Machine-learning estimates, not calculations

PtGe2(101) (Pnnm)/MgB2(10-11) (P6/mmm)
functional: estimated r²SCAN+rVV10
work of separation: 2.29 J/m²

Y(0001) on top of Li-ended γ-LiAlO2-structured LiAlO2(101)
functional: estimated r²SCAN+rVV10
remark: this method failed a lab check: a work of adhesion's change between two substrates
work of separation: 1 J/m²

V3S(110) (I-42m)/Fe(100) (Im-3m)
functional: estimated r²SCAN+rVV10
work of separation: 3.61 J/m²

Pt3Te4(0001) (R-3m)/Al4C3(0001) (R-3m)
functional: estimated r²SCAN+rVV10
remark: this method failed a lab check: work of separation
work of separation: 0.49 J/m²

TaN(10-10) (P-6m2)/Dy2O3(110) (Ia-3)
functional: estimated r²SCAN+rVV10
remark: this method failed a lab check: work of separation
work of separation: 1.46 J/m²

V3Si(100) (Pm-3n)/CoSi2(111) (Fm-3m)
functional: estimated r²SCAN+rVV10
work of separation: 4.02 J/m²

Be(0001) on top of anti-CdI2-structured Nb2C(0001)
functional: estimated r²SCAN+rVV10
remark: this method has passed no lab check, and failed one on pairs that react
work of separation: 4.5 J/m²

Ni3N(11-21) (P6322)/BaCl2(001) (Pnma)
functional: estimated r²SCAN+rVV10
remark: this method failed a lab check: work of separation
work of separation: 0.73 J/m²

I4/mcm Nb5Ge3(110) on Pm-3m LuPd(110)
functional: estimated r²SCAN+rVV10
work of separation: 2.83 J/m²

Ti4O5(100) (I4/m)/NbC(100) (Fm-3m)
functional: estimated r²SCAN+rVV10
work of separation: 1.96 J/m²

Al(110) (Fm-3m)/BeTe(111)B (F-43m)
functional: estimated r²SCAN+rVV10
remark: this method failed a lab check: work of separation
work of separation: 0.95 J/m²

Cu3Au(111) on top of FeB-structured TiSi(001)
functional: estimated r²SCAN+rVV10
remark: this method has passed no lab check, and failed one on pairs that react
work of separation: 2.83 J/m²

HgIn(01-12) (R-3m)/Mo(110) (Im-3m)
functional: estimated r²SCAN+rVV10
work of separation: 2.66 J/m²

Pm-3m AuZn(111) on P63mc MoN(10-11)
functional: estimated r²SCAN+rVV10
work of separation: 2.35 J/m²

Co(0001) (P63/mmc)/As(0001) (R-3m)
functional: estimated r²SCAN+rVV10
work of separation: 1.56 J/m²

ZrRh3(100) (Pm-3m)/ThGe(100) (Fm-3m)
functional: estimated r²SCAN+rVV10
work of separation: 3.87 J/m²

Ta2GaC(0001) (P63/mmc)/YCuS2(100) (Pnma)
functional: estimated r²SCAN+rVV10
remark: this method failed a lab check: work of separation
work of separation: 2.15 J/m²

P4/mbm RbAlF4(001) on Fd-3m Ge(100)
functional: estimated r²SCAN+rVV10
work of separation: 0.12 J/m²

Fd-3m Ti2C(100) on I4/mmm Ba2SnO4(001)
functional: estimated r²SCAN+rVV10
remark: this method failed a lab check: work of separation
work of separation: 1.44 J/m²

SmRh(110) (Pm-3m)/MgBr2(0001) (P-3m1)
functional: estimated r²SCAN+rVV10
remark: this method failed a lab check: work of separation
work of separation: 0.41 J/m²

La(111) on top of β-NaFeO2-structured LiGaO2(010)
functional: estimated r²SCAN+rVV10
remark: this method failed a lab check: a work of adhesion's change between two substrates
work of separation: 2.28 J/m²

TiAl(101) on Ni2B(101) (CuAl2 structure)
functional: estimated r²SCAN+rVV10
remark: this method has passed no lab check, and failed one on pairs that react
work of separation: 4.54 J/m²

Cmcm YSi(001) on F-43m ZnSe(110)
functional: estimated r²SCAN+rVV10
remark: this method failed a lab check: work of separation
work of separation: 0.96 J/m²

CsCl(110) (Pm-3m)/MgH2(110) (P42/mnm)
functional: estimated r²SCAN+rVV10
work of separation: 0.32 J/m²

GdTaO4(010) (P2/c)/SnS2(0001) (P-3m1)
functional: estimated r²SCAN+rVV10
work of separation: 0.23 J/m²

ZnSe2(110) (Pa-3)/Cu2SiS3(010) (Cc)
functional: estimated r²SCAN+rVV10
work of separation: 0.54 J/m²

Ga(100) (Cmce)/V2GaC(0001) (P63/mmc)
functional: estimated r²SCAN+rVV10
work of separation: 3.81 J/m²

Ti(10-10) (P63/mmc)/YPO4(100) (I41/amd)
functional: estimated r²SCAN+rVV10
remark: this method failed a lab check: work of separation
work of separation: 1.58 J/m²

HoRh(110) (Pm-3m)/Ni3C(10-14) (R-3c)
functional: estimated r²SCAN+rVV10
work of separation: 3.84 J/m²

WB(001) (I41/amd)/Ca3VN3(001) (Cmcm)
functional: estimated r²SCAN+rVV10
remark: this method failed a lab check: work of separation
work of separation: 2.32 J/m²

LaPt2(111) (Fd-3m)/PbF2(111) (Fm-3m)
functional: estimated r²SCAN+rVV10
remark: this method failed a lab check: work of separation
work of separation: 1.46 J/m²

ZrGe2(010) (Cmcm)/Sr2NBr(10-11) (R-3m)
functional: estimated r²SCAN+rVV10
remark: this method failed a lab check: work of separation
work of separation: 0.75 J/m²